Estimated by a model fitted to DFT

Formula, Theory, Remark, Result
monoclinic V2Se9 (110)/cubic LiCl (100) junction, surrogate r2SCAN+rVV10, -, work of interfacial separation 0.22 J m⁻²
P-421c Pd4Se(100) on Fm-3m ZrB12(110), surrogate r2SCAN+rVV10, -, work of interfacial separation 3.94 J m⁻²
tetragonal PtS (100)/trigonal HfS2 (0001) junction, surrogate r2SCAN+rVV10, -, work of interfacial separation 0.88 J m⁻²
cubic HfRu (100)/tetragonal Sn (110) junction, surrogate r2SCAN+rVV10, -, work of interfacial separation 3.51 J m⁻²
zircon-type CaCrO4 (100)/rhombohedral CdCN2 (11-20) junction, surrogate r2SCAN+rVV10, -, work of interfacial separation 0.52 J m⁻²
hexagonal SrAg5 (10-10)/tetragonal MoSi2 (001) junction, surrogate r2SCAN+rVV10, -, work of interfacial separation 2.06 J m⁻²
Sr(001) on Ga-ended Ti2GaC(0001) (211 MAX structure), surrogate r2SCAN+rVV10, "this method has passed no lab check, and failed one on pairs that react", work of separation (WoS) 1.62 J m⁻²
P63/mcm Hf5Al3N(10-10) on Pna21 BiInO3(100), surrogate r2SCAN+rVV10, this method failed a lab check: work of separation, work of interfacial separation 3.28 J m⁻²
cubic YMg (100)/hexagonal Cd (10-11) junction, surrogate r2SCAN+rVV10, -, work of interfacial separation 2.23 J m⁻²
cubic ScPt3 (100)/tetragonal CsN3 (100) junction, surrogate r2SCAN+rVV10, this method failed a lab check: work of separation, work of interfacial separation 0.88 J m⁻²
cubic Fe (110)/hexagonal Mg (0001) junction, surrogate r2SCAN+rVV10, -, work of interfacial separation 2.59 J m⁻²
orthorhombic Gd3GaO6 (110)/orthorhombic Ag3PSe4 (110) junction, surrogate r2SCAN+rVV10, -, work of interfacial separation 0.67 J m⁻²
Cmcm InPO4(001) on Cmc21 Bi2SiO5(110), surrogate r2SCAN+rVV10, -, work of interfacial separation 1.42 J m⁻²
orthorhombic Au2O3 (110)/orthorhombic BaZnF4 (010) junction, surrogate r2SCAN+rVV10, -, work of interfacial separation 1.1 J m⁻²
Co(0001) on ZrN(110) (rock salt structure), surrogate r2SCAN+rVV10, "this method has passed no lab check, and failed one on pairs that react", work of separation (WoS) 3.39 J m⁻²
CrB-type NiB (010)/C-type Lu2Si2O7 (010) junction, surrogate r2SCAN+rVV10, this method failed a lab check: work of separation, work of interfacial separation 0.96 J m⁻²